Estimates for ideal, clean interfaces

Within estimated r²SCAN+rVV10, the W(100) [Im3̄m]/ZrSi(010) [Cmcm] interface is found to have a work of separation of 4.69 J/m².

P4/mbm YB4(001) on I4/mmm Ca4As2O(001) was studied in estimated r²SCAN+rVV10 (remark: this method failed a lab check: work of separation), where its work of separation equals 2.07 J/m².

the TaB₂(101̄2) [P6/mmm]/Mg(101̄0) [P6₃/mmc] interface was studied in estimated r²SCAN+rVV10, where its work of separation equals 2.29 J/m².

Within estimated r²SCAN+rVV10, the interface between TiN(001) and Nb-terminated Nb₂AlC(0001) (remark: this method has passed no lab check, and failed one on pairs that react) is found to have a work of separation of 3 J/m².

Within estimated r²SCAN+rVV10, R-3m PtTe(0001) on P63/mmc NiAs(10-10) is found to have a work of separation of 0.7 J/m².

the Ni₃S₂(101̄1) [R32]/Co₂MnAl(110) [Fm3̄m] interface was studied in estimated r²SCAN+rVV10, where its work of separation equals 2.36 J/m².

Within estimated r²SCAN+rVV10, the MgPd(110) [Pm3̄m]/Nb₃S₄(101̄0) [P6₃/m] interface is found to have a work of separation of 1.5 J/m².

the ZrO₂(001) [P4₂/nmc]/CdP₂(010) [Pna2₁] interface was studied in estimated r²SCAN+rVV10, where its work of separation equals 0.57 J/m².

Within estimated r²SCAN+rVV10, the interface between Ca(001) and C49-structured TiSi₂(001) (remark: this method has passed no lab check, and failed one on pairs that react) is found to have a work of separation of 1.71 J/m².

Within estimated r²SCAN+rVV10, Pbam Y4C5(010) on P-6m2 GaSe(0001) (remark: this method failed a lab check: work of separation) is found to have a work of separation of 0.84 J/m².

the ZnSe(110) [F4̄3m]/AuI(001) [P4₂/ncm] interface was studied in estimated r²SCAN+rVV10, where its work of separation equals 0.17 J/m².

the Ti(101̄1) [P6₃/mmc]/Pd₇Se₄(010) [P2₁2₁2] interface was studied in estimated r²SCAN+rVV10, where its work of separation equals 4.17 J/m².